# Surrogate-model predictions for known or invented materials (not first-principles results)

ML-r²SCAN+rVV10 with HSE06 band edges predicts that Cu2O(110) on a GeSb2Te4(0001) substrate has a valence band step from GeSb2Te4 to Cu2O of -0.4 eV.

ML-r2SCAN predicts that a (10-2)-oriented Rh2Al9 surface (space group P21/c) has an electron work function of 4.2 eV.